Task: estimate the ML-r2SCAN meta-GGA result for a neutral calcium vacancy defect in cubic CaMn$_2$ (Fd$\bar{3}$m, cubic) (Ca-rich growth conditions).
Answer: E$_{form}$ 1.85 eV

Q: What does ML-r2SCAN meta-GGA give for a neutral barium vacancy defect in rhombohedral BaRaTa$_2$O$_7$ (R3, rhombohedral) (Ba-rich growth conditions)?
A: The E$_{form}$ is 10.06 eV.

Task: estimate the ML-r2SCAN meta-GGA result for a neutral sulfur vacancy defect in orthorhombic LaTmS$_3$ (Pnma, orthorhombic) (S-rich growth conditions).
Answer: E$_{form}$ 4.10 eV

Q: What does ML-r2SCAN meta-GGA give for a neutral oxygen vacancy defect in tetragonal ordered Mg$_{0.2}$Zn$_{0.8}$O (I$\bar{4}$, tetragonal) (O-rich growth conditions)?
A: The E$_{form}$ is 4.35 eV.

Q: What does ML-r2SCAN meta-GGA give for a neutral Si vacancy in Ru3Si (I-4) (Si-rich)?
A: The E$_{form}$ is 3.44 eV.

Q: What does ML-r2SCAN+rVV10 give for a neutral Ta vacancy in CuZrTaS5 (Cmc21) (Ta-rich)?
A: The E$_{form}$ is 6.34 eV.

Q: What does ML-r2SCAN+rVV10 give for a neutral Rb vacancy in RbSn2Cl5 (I4/mcm) (Rb-rich)?
A: The E$_{form}$ is 5.36 eV.

Task: estimate the ML-r2SCAN meta-GGA result for a neutral Y vacancy in YAl2In4AgPt12 (P4/mmm) (Y-rich).
Answer: E$_{form}$ 4.50 eV

Task: estimate the ML-r2SCAN meta-GGA result for a neutral iron vacancy defect in rhombohedral Fe$_6$Ni$_5$Rh (R$\bar{3}$, rhombohedral) (Fe-rich growth conditions).
Answer: E$_{form}$ 1.57 eV

Q: What does ML-r2SCAN+rVV10 give for a neutral nitrogen vacancy defect in monoclinic Sr$_3$InN (C2/m, monoclinic) (N-rich growth conditions)?
A: The E$_{form}$ is 1.64 eV.

Q: What does ML-r2SCAN meta-GGA give for a neutral platinum vacancy defect in tetragonal Y$_2$Pt$_2$Ag (P4/mbm, tetragonal) (Pt-rich growth conditions)?
A: The E$_{form}$ is 2.03 eV.

Task: estimate the ML-r2SCAN meta-GGA result for a neutral sulfur vacancy defect in tetragonal ordered CdSe$_{0.5}$S$_{0.5}$ (I$\bar{4}$2d, tetragonal) (S-rich growth conditions).
Answer: E$_{form}$ 3.02 eV